Estimates, from a fitted model

Each compound, then its ML-estimated lattice thermal conductivity [W/m·K]
SnMgAs2, 8.7
Sn3NaP3, 2.66
GeBi3SbS7, 0.71
Yb0.94Os2.4Fe1.6Sb12.07, 1.31
Cu0.01Bi2Te1.6S0.4Se, 0.78
PdIrAs6 (Im-3, No. 204), 6.1
PdCaSb, 2.01
dipotassium diselenide, 0.75
InEu3Sb3, 0.87
Ba0.92Fe3.94Os0.06Sb12.04, 1.90
Er6SrS8, 5.1
MgC0.96La0.04O3, 8.0
Ti5Ni0.67Sb2.33, 5.1
GdP3Ru, 6.4
Zr2Ce3Sr3O14, 2.93
Pr0.36Ho0.54Ni4P12, 7.6
MgTi0.9Hf0.1Ni2Sb2, 2.82
Al3Os, 5.5
Ba8Ga16Mg30, 1.90
Mg0.93Sn0.07O, 11.9